Output of a DFT surrogate for known or invented materials

Q: What does ML-r²SCAN give for V3Si on AlGaAs2(110)?
A: The interface energy is 1.1 J/m².

Task: estimate the ML-r²SCAN result for MgB2 on ZnO(0001).
Answer: interface energy -3.9 J/m²

Q: What does ML-r²SCAN give for the Eu/diamond (110) metal-semiconductor junction?
A: The interface energy is 3.4 J/m².

Task: estimate the ML-r²SCAN result for the RhTe2/ZnSe (110) metal-semiconductor junction.
Answer: interface energy 0.8 J/m²

Task: estimate the ML-r²SCAN result for the ReO3/c-BN (001) metal-semiconductor junction.
Answer: interface energy -2.4 J/m²

Q: What does ML-r²SCAN give for VNi3 on diamond(001)?
A: The interface energy is 3.6 J/m².

Task: estimate the ML-r²SCAN result for the Ti3Cu4/CdSe (000-1) metal-semiconductor junction.
Answer: interface energy -0.5 J/m²

Task: estimate the ML-r²SCAN result for LaPd3 on AlGaN2(000-1).
Answer: interface energy 1.6 J/m²

Q: What does ML-r²SCAN give for the NbCr2/4H-SiC (000-1) metal-semiconductor junction?
A: The interface energy is 1.8 J/m².

Q: What does ML-r²SCAN give for VPt3 on F-terminated diamond(110)?
A: The interface energy is -2.7 J/m².

Task: estimate the ML-r²SCAN result for the FeCo2Si/InP (100) metal-semiconductor junction.
Answer: interface energy 1.7 J/m²

Task: estimate the ML-r²SCAN result for the Yb/CdS (000-1) metal-semiconductor junction.
Answer: interface energy -4.8 J/m²

Q: What does ML-r²SCAN give for Y3Ge5 on GaSb(001)?
A: The interface energy is 0.1 J/m².

Task: estimate the ML-r²SCAN result for ScNi5 on InGaP2(001).
Answer: interface energy -0.5 J/m²

Task: estimate the ML-r²SCAN result for the Sc3In/diamond (100) metal-semiconductor junction.
Answer: interface energy 2.1 J/m²

Task: estimate the ML-r²SCAN result for NiSb2 on GaP(001).
Answer: interface energy 0.9 J/m²